# Predictions of a model fitted to DFT for real and hypothetical materials

When the InP–AlAsSb (37.5% Sb) heterointerface on GaSb(110) is calculated with ML-HSE06 + spin-orbit coupling (remark: this method failed a lab check), the valence-band edge of InP above that of AlAs₀.₆₂₅Sb₀.₃₇₅ is -0.31 eV.
We ran ML-r2SCAN meta-GGA on Ba₂ZnPPd₇C₂(118) (I4̄m2) and found that its γ_surf is 0.89 J/m^2.
When Ba12Cu3Sb2Au3 (P21/m) is calculated with ML-r2SCAN meta-GGA, the bare plasma frequency ω_pl is 1.20 eV.
When oxygen-site aluminum (Al_O) in FrNO₂ (P3₁21) is calculated with ML-r2SCAN with HSE06 band edges (remark: further charges may be stable), the (0/−) acceptor level above the valence band is 3.32 eV.
When TiCaPdPt (P4mm) is calculated with ML-r2SCAN meta-GGA, the bare plasma frequency ω_pl is 4.13 eV.
We ran an ML model of a dielectric-dependent hybrid + spin-orbit coupling on the KTa₀.₂₅Nb₀.₇₅O₃–La₀.₅Bi₀.₅Lu₀.₅Y₀.₅O₃ heterointerface on Ca₀.₅Pb₀.₅HfO₃(001) (remark: this method failed a lab check) and found that its valence-band edge of KTa₀.₂₅Nb₀.₇₅O₃ above that of La₀.₅Bi₀.₅Lu₀.₅Y₀.₅O₃ is -0.80 eV.
We ran ML-r2SCAN+rVV10 on non-crystalline In₄₃Te₁₄Se₄₃ (remark: a learned potential made the glass) and found that its elastic modulus is 34.0 GPa.
When La₇Mn₁₀Cu₄AgO₃₂ (P4̄3n) is calculated with ML-r2SCAN+U, the bare plasma frequency ω_pl is 1.49 eV.
When CuCd₂WO₆ (R3) is calculated with ML-r2SCAN+U and HSE06, the ion-clamped dielectric constant is 4.87.
When a stack of two Cl monolayers is calculated with ML-r2SCAN+rVV10 (remark: this method failed a lab check), the reversible work of separation per unit interface area is 0.248 J/m^2.
We ran ML-r2SCAN with HSE06's shift on non-crystalline (B₂O₃)₀.₅₈(Nb₂O₅)₀.₂₃(P₂O₅)₀.₁₉ (remark: a learned potential made the glass; this method failed a lab check) and found that its predicted Tauc gap is 4.53 eV.
When single-layer GaTe in contact with Ru(101̄0) is calculated with ML-r2SCAN+rVV10 with HSE06 band edges (remark: this method failed a lab check), the n-type Schottky barrier is 0.83 eV.
When the (211) surface of Hf2NbRu3 (Pmma) is calculated with ML-r2SCAN meta-GGA, the work function is 4.00 eV.
We ran ML-r2SCAN+rVV10 with HSE06 band edges on P4/nmm TaMoN(001) on Pm-3m Ca3PN(110) (remark: this method failed a lab check) and found that its n-type Schottky barrier is 1.10 eV.
We ran ML-r2SCAN with hybrid band edges on amorphous Zr0.6Al0.4O1.54N0.17 on Ge (remark: a learned potential made the glass; this method failed a lab check) and found that its conduction-band offset ΔE_c (Zr₀.₆Al₀.₄O₁.₅₄N₀.₁₇ minus Ge) is 2.12 eV.
When sulfur-site fluorine (F_S) in Cu₆SnWS₈ (F4̄3m) (defect formation energy minimized over growth conditions) is calculated with ML-r2SCAN with HSE06 band edges (remark: further charges may be stable), the formation energy with the Fermi level at midgap is 1.09 eV.